Estimated by a model fitted to DFT

NiAl(110) on W2C(101) by ML-predicted r²SCAN+rVV10 (remark: this method has passed no lab check, and failed one on pairs that react) → work of separation W_sep 3.2 J/m²
tetragonal FePt(101)/cubic Mg2Sn(110) interface by ML-predicted r²SCAN+rVV10 (remark: this method failed a lab check: work of separation) → work of separation W_sep 2.5 J/m²